Properties predicted by machine learning for real and hypothetical materials (not simulated directly)

When a-Ge5Si8Se87 (at.%) is calculated with ML-r2SCAN+D3 (remark: a learned potential made the glass), the predicted gap without tail states is 1.75 eV.
When a hydrogen interstitial in BaTiO3 (space group R3m) is calculated with an ML model of the study of a defect (r2SCAN, against HSE06's band edges, with one trapped carrier's self-interaction removed) (remark: further charges may be stable), the E_f(defect) at E_F = (E_V + E_C)/2 for the most favorable chemical potentials is 0.60 eV.
When a native antimony interstitial in Zr2RuSb2 (space group F-43m) is calculated with ML-HSE06 (remark: further charges may be stable), the charge-state transition level (0/+1) referenced to the VBM is 0.72 eV.
When Bi(0001) on NaTaO3(001) (orthorhombic perovskite structure) is calculated with ML-r2SCAN+rVV10 with HSE06 band edges, the Schottky barrier height for electrons is 0.42 eV.